Machine-learning estimates, not calculations

monoclinic HfO2, Si–vacancy complex (Si_O–V_Hf)
functional: estimated DFT-HSE06
remark: shallow levels aren't counted
(0/2−) CTL above the VBM: 3.39 eV

wurtzite GaN in P63mc, C on N's site next to interstitial Cu
functional: ML-estimated DFT-HSE06
pair binding energy (positive if bound) for Fermi level at the conduction band minimum: 0.96 eV

4H-SiC in P63mc, diffusion of C-site W via C vacancies, q=+2
functional: ML-estimated DFT-r2SCAN
migration barrier: 4.61 eV

2H-WSe2 in P63/mmc, La–Be complex (La_W–Be_i)
functional: estimated DFT-HSE06
pair binding energy (positive if bound) for La_W′′ + Be_i• → (La_W-Be_i)′: 1.38 eV

wurtzite AlN in P63mc, Sc on Al's site next to W on Al's site
functional: ML-estimated DFT-HSE06
remark: shallow levels aren't counted
(2+/1+) CTL above the VBM: 2.44 eV

ZB GaAs, Al–Mn complex (Al_Ga–Mn_Ga)
functional: ML-DFT-HSE06
remark: shallow levels aren't counted
(0/1−) CTL above the VBM: 0.37 eV

zinc-blende InP in F-43m, O on P's site next to a vacancy of In
functional: ML-DFT-HSE06
remark: shallow levels aren't counted
(1−/2−) CTL above the VBM: 0.76 eV

β-Si3N4 in P63/m, P–Zn complex (P_Si–Zn_Si)
functional: estimated DFT-HSE06
pair binding energy (positive if bound) for Fermi level at the valence band maximum: 0.44 eV

Ge in Fd-3m, vanadium migration by the interstitial mechanism, diamond-cubic, charge +3
functional: estimated DFT-r2SCAN
migration barrier: 0.98 eV

ZnGaInO4 in P2/m, Si–Na complex (Si_O–Na_i), ordered alloy structure
functional: ML-estimated DFT-HSE06
remark: shallow levels aren't counted
(0/1−) CTL below the CBM: 0.78 eV

hexagonal La2O3 in P-3m1, In on La's site next to interstitial H
functional: ML-estimated DFT-HSE06
pair binding energy (positive if bound) for Fermi level at the conduction band minimum: 0.02 eV

monoclinic Ga2O3, F–Y complex (F_O–Y_Ga)
functional: ML-predicted DFT-HSE06
pair binding energy (positive if bound) for Fermi level at the conduction band minimum: 0.16 eV

alpha-quartz SiO2 in P3221, Ca on Si's site next to F on O's site
functional: surrogate DFT-HSE06
remark: shallow levels aren't counted
(1+/0) CTL above the VBM: 1.38 eV

rutile SnO2, As–Ga complex (As_O–Ga_Sn)
functional: ML-DFT-HSE06
remark: shallow levels aren't counted
(0/1−) CTL above the VBM: 2.34 eV

hexagonal BN in P63/mmc, K_i migration, q=+1
functional: ML-DFT-r2SCAN
migration barrier: 0.43 eV

rutile GeO2, C–vacancy complex (C_O–V_O)
functional: ML-predicted DFT-HSE06
pair binding energy (positive if bound) for C_O′ + V_O• → (C_O-V_O)×: 1.97 eV